Estimated by a model fitted to DFT

Compound  Symmetry  System  Method  Result
cubic InP  F-43m  substitutional Cd on the In site next to substitutional Ga on the P site  ML-HSE  binding energy of the complex ((Cd_In–Ga_P)⁰ from Cd_In⁻ + Ga_P⁺, isolated defects minus complex) 0.77 eV
zinc-blende SiGe  F-43m  B on Si's site next to Bi on Ge's site, an ordered alloy  estimated HSE  binding energy of the complex ((B_Si–Bi_Ge)⁰ from B_Si⁻ + Bi_Ge⁺, isolated defects minus complex) 0.56 eV
m-HfO2  -  substitutional Nb on the Hf site next to a F interstitial defect  surrogate HSE  binding energy of the complex (EF at midgap, isolated defects minus complex) 0.35 eV
beta-Si3N4  -  substitutional In on the Si site next to substitutional Y on the Si site  estimated HSE  binding energy of the complex ((In_Si–Y_Si)⁻ from In_Si⁻ + Y_Si⁰, isolated defects minus complex) 0.11 eV
Si2N2O  Cmc21  B on Si's site next to interstitial Fe  ML-predicted HSE  binding energy of the complex (neutral pair from neutral constituents, isolated defects minus complex) 3.9 eV
2H-MoS2  P63/mmc  In on Mo's site next to Y on Mo's site  estimated HSE  binding energy of the complex (EF at midgap, isolated defects minus complex) -0.53 eV
CaF2  Fm-3m  Ca on the F site next to a C interstitial defect  ML-predicted HSE  binding energy of the complex (EF at midgap, isolated defects minus complex) 2.09 eV
monoclinic Ga2O3  -  substitutional Ge on the Ga site next to a Cu interstitial defect  surrogate HSE  binding energy of the complex (neutral pair from neutral constituents, isolated defects minus complex) 0.77 eV
monoclinic ZrO2  P21/c  Nb on Zr's site next to Nb on Zr's site  estimated HSE  binding energy of the complex ((Nb_Zr–Nb_Zr)⁰ from Nb_Zr⁰ + Nb_Zr⁰, isolated defects minus complex) 0.12 eV
zinc-blende GaAs  F-43m  substitutional Hf on the Ga site next to substitutional Mg on the Ga site  ML-predicted HSE  binding energy of the complex ((Hf_Ga–Mg_Ga)⁰ from Hf_Ga⁺ + Mg_Ga⁻, isolated defects minus complex) 0.31 eV
4H-SiC  -  substitutional B on the C site next to substitutional Pd on the Si site  ML-predicted HSE  binding energy of the complex ((B_C–Pd_Si)²⁻ from B_C⁻ + Pd_Si⁻, isolated defects minus complex) -0.32 eV
α-Al2O3  R-3c  Ag on Al's site next to Ti on Al's site  surrogate HSE  binding energy of the complex ((Ag_Al–Ti_Al)²⁻ from Ag_Al²⁻ + Ti_Al⁰, isolated defects minus complex) 0.24 eV